Estimates, from a fitted model

Columns: ML-estimated band gap [electron volts]; ML-estimated average atomic volume [Å³]; ML-estimated energy of formation [eV/atom]; ML-estimated melting point [K]
HoTa2Se4: 0.41 21.8 -1.3 1920
ZnGa0.25Al1.75O4: 6.1 9.60 -3.0 2083
MgHg3Se2IBr3: 2.2 30.5 -0.73 733
Al0.75In0.25Se: 2.3 25.7 -0.9 1165
Ag8GeSe0.3S5.7: 1.2 20.3 -0.21 1104
Al0.1188B0.0012Ga0.38In0.5P (F-43m): 2.0 22.7 -0.45 1329
Li0.3Zn0.5Ga0.5Ge1.7N3: 3.3 11.74 -0.46 1677
NdSe2: 1.0 24.4 -1.8 1863
Ce4Se10PdO28: 2.8 15.46 -1.7 972
KFeTe2O6: 2.6 15.55 -1.5 1078
CBaMnN2: 2.0 16.34 -0.71 1411
KY6CrI4O21: 2.8 14.72 -2.4 1607
CsMoAsO6: 3.2 16.44 -1.9 1094
MgHg4O5: 2.3 14.98 -0.9 1040
DyBi2BrS4: 1.4 24.8 -1.0 1249
SrNb2P0.4V1.6O11: 2.3 14.27 -2.8 1488
Mn0.4Zn0.6SnN2: 1.5 12.57 -0.20 1481
BeAl2Se4: 3.8 22.0 -1.0 1538
RbNaSe: 2.7 30.8 -1.3 1083
InP0.99Sb0.01 (F-43m): 1.3 25.4 -0.35 1286
Ca2HgN2: 1.4 17.51 -0.67 1516
Ag2GaAlS4: 3.0 21.1 -0.78 1283
In2FeSe2.13S1.87: 1.2 24.6 -0.64 1269
BaLiSb0.99Y0.01S3 (Pbam): 2.3 25.1 -1.4 1099